Estimates from a network trained on simulations for real and hypothetical materials.

Crystal & Space group & Theory & Predicted band gap volume deformation potential [eV] \\
\hline
monoclinic BGaS₃ & C2/c & ML-r2SCAN+rVV10 & 1.01 \\
cubic BaCu₃Hf₄O₁₂ & Im3̄ & ML-r²SCAN & -0.67 \\